crystal & symmetry & theory & hole mass [m₀] \\
\hline
KBrCl$_3$ & P1 & ML-r²SCAN+rVV10 & 4 \\